Ni₇₈B₂₂ metallic glass; ML-r²SCAN (remark: a learned potential made the glass); density: 8.40 g/cm³